In place of calculations or measurements, all entries below give a machine-learned model's estimate of what the named method would yield. Some random noise has been added.

ML-estimated r2SCAN | one Pd atom in an interstitial position at the interface that Si(001) forms with amorphous Zr0.7La0.3O1.85 (remark: an idealized interface; a learned potential made the glass) | minimum segregation energy (interface minus semiconductor interior, at the most favourable site) | about -0.6 eV
The interfacial segregation energy (energy at the preferred interface site, taking the semiconductor interior as zero) for the Pb/Si(111) interface with a single Al atom replacing Si (remark: an idealized interface), according to ML-estimated r2SCAN, is -1.17 eV.
For the Au_i defect sitting between the Rh2Si film and the Si(111) surface (remark: an idealized interface), ML-estimated r2SCAN gives the minimum segregation energy (interface minus semiconductor interior, at the most favourable site) as -2.6 eV.
The ML-estimated r2SCAN segregation energy (dopant energy at the best interface site minus that inside the semiconductor) for LaCu2 on Si(111) with interstitial vanadium at the interface (remark: an idealized interface) is about -1.7 eV.
